Estimated by a model fitted to DFT

Compound  Method  Ideal work of separation [J m-2]
Fm-3m LaH2(111) on Fm-3m ZrC(100)  ML-r2SCAN+rVV10  1.8
Pm-3m ErMg(110) on Fd-3m LuRh2(110)  ML-r2SCAN+rVV10  3.65
cubic K$_{2}$Pt(111) covered by orthorhombic GdAlO$_{3}$(110)  ML-r2SCAN+rVV10  1.14
Fm-3m HfO2(111) on Pbcm TlF(001)  ML-r2SCAN+rVV10  0.4
cubic LaSn$_{3}$(110) covered by cubic YIr$_{2}$(111)  ML-r2SCAN+rVV10  3.25
P63/mcm Hf5Si3(10-10) on Fm-3m HgPo(110)  ML-r2SCAN+rVV10  2.77
cubic YH$_{2}$(110) covered by hexagonal Nd(0001)  ML-r2SCAN+rVV10  1.55
fcc Al(100) covered by orthorhombic ZrPtGe(101)  ML-r2SCAN+rVV10  3